## Pm-3m TmMg(111) on P213 PdGa(110), fit 3
ML-r2SCAN+rVV10 results
remark: this method failed a lab check
work of interfacial separation: 3.40 J m-2